These calculated values have been blurred a little, so none is exact

We ran approximate DFT-HSE06 on the F–H complex (F_{O}–H_{i}) in monoclinic HfO2 (P21/c) and found that its transition level (0/−2) above Ev is 5.72 eV.